We used a machine-learned model to estimate what the named method would give for every value below; these are not calculations or measurements. Some random noise has been added.

System: a cluster of one Be and one Bi substituted next to a vacancy in silicon (remark: all defects neutral); functional: estimated HSE06; cumulative binding energy: about 3.76 eV.
The entry for the Cr interstitial attached to a vacancy decorated with two Te on adjacent substitutional sites in Ge (Fd-3m) (remark: all defects neutral) records the estimated HSE06 interstitial-to-cluster binding energy as about 1.9 eV.
In this work, the binding energy (energy released when two neutral defects form a neutral pair) for the nearest-neighbour pair of the F-on-Si substitution and Ta occupying one Si site in Si (Fd-3m) at the estimated HSE06 level is 3.1 eV.
Here the pair binding energy (neutral charge states, negative if unbound) for a substitutional Co atom directly beside an interstitial Co atom in Ge (Fd-3m) is given by estimated HSE06 as 1.14 eV.
Within the estimated HSE06 approximation, the pair binding strength (energy by which the neutral pair lies below its separate neutral constituents) for the nearest-neighbour configuration of substitutional Ga on the Si site and Na at a site normally held by Ge in SiGe, ordered as zinc blende (the real alloy is random) takes the value 1.2 eV.
